Estimates, from a fitted model

For each compound: ML-estimated thermal conductivity [W/(m K)]; ML-estimated shear modulus [GPa]; ML-estimated highest phonon frequency [wavenumbers]
CuSbOCl2 0.86, 17, 650
F4InK 2.77, 19, 510
Mg3TlTe3AsO14 2.03, 42, 890
CsNa2I3 (cesium sodium iodide) 0.67, 6.8, 140
HgSe0.47S0.53 0.87, 16, 260
Yb8BeGa3Sb10 (ytterbium beryllium gallium antimonide) 1.35, 27, 310
Ca3Mg5CoIr2O13 3.31, 58, 710
NaGeBO4 (P21/c) 5.6, 44, 1100
CsAgSe (cesium silver selenide) 0.59, 10, 160
RbAgTe 1.03, 14, 130
Ga2Au5 intermetallic 23.3, 23, 180
Ce0.95Eu0.05O1.9 8.9, 80, 510
BaTi0.3Sc0.7O2.9 (barium titanium scandium oxide) 2.51, 80, 720
CrCdSe3 (chromium cadmium selenide) 1.49, 25, 280
SrGa2B4S10 1.78, 21, 870
MnMo3Sr2O13 (manganese molybdenum strontium oxide) 1.72, 31, 940
Eu2Ge2O7 4.37, 51, 850
Al4P5.1As0.9S18 (C2) 2.31, 9, 640
Y3AlO6 (yttrium aluminum oxide) 4.77, 73, 740
YbFe3B4O12 6.8, 66, 1300
LaAu0.0194Cu0.9506Sb2 (lanthanum gold copper antimonide) 17.0, 29, 160
K0.01Rb0.99CaF3 (potassium rubidium calcium fluoride) 3.05, 28, 370
BaGa2GeTe6 0.64, 14, 260
CsAlS2 (cesium aluminum sulfide) 1.49, 10, 520
Nd0.09Dy2.91NbO7 (Fm-3m) 0.95, 80, 860
SiAl4Se8 1.28, 20, 510
Sr2Li3Nb3TeO14 1.37, 62, 870
Rb2LiLaBr6 (rubidium lithium lanthanum bromide) 0.53, 8.0, 210
Zr0.54Hf0.46CoSb 12.1, 80, 250
Sr2Fe0.51Ni0.49TeO6 2.67, 58, 760
SrNdGaO4 (strontium neodymium gallium oxide) (I4/mmm) 3.06, 74, 660
Fe2GeTe2Br18 0.63, 5.5, 300